Calculated results with some random noise added

Within approximate HSE, B on Si's site next to interstitial C in 4H-SiC in P63mc is found to have an Eb (positive if bound) for neutral defects of 4.74 eV.